Calculated results with some random noise added

Crystal & Symmetry & System & Method & Remark & Result \\
\hline
h-BN & P63/mmc & O on N's site next to a vacancy of B & approximate HSE06 & - & transition level ε(-1/0) measured from the VBM 2.14 eV \\
monoclinic HfO₂ & - & complex of interstitial Li and a N-on-O substitution & approximate HSE06 & - & binding energy ((N(O)–Liᵢ)× from N(O)′ + Liᵢ•, positive = bound) 0.6 eV \\
wurtzite AlN & P63mc & Al vacancy & approximate HSE06 & v_Al can rearrange into a lower defect & transition level ε(-3/-2) measured from the VBM 3.06 eV \\
hexagonal La₂O₃ & P3̄m1 & complex of interstitial H and interstitial H & approximate HSE06 & - & transition level ε(0/+2) measured from the VBM 3.25 eV \\